Surrogate-model predictions for real and hypothetical materials (not first-principles results).

Nb2Cr2C3 [R-3m] by ML-r2SCAN => ΔEf -0.30 eV per atom
TlBi23Al8O48 [P1] by ML-r2SCAN => ΔEf -1.73 eV per atom
Ca4Ag3Al [Pmm2] by ML-r2SCAN => ΔEf -0.27 eV per atom
La4Ni [I4/mmm] by ML-r2SCAN => ΔEf -0.08 eV per atom
CaMn2Sb2(PO4)5(SeO4) [P1] by ML-r²SCAN+U => ΔEf -2.13 eV per atom
TeS [Pmna] by ML-r²SCANh => ΔEf 0.09 eV per atom
Mn4AuZnN2 [Amm2] by ML-PBEsol => ΔEf -0.20 eV per atom
Ag3Se2Br [Cc] by ML-r2SCAN => ΔEf -0.15 eV per atom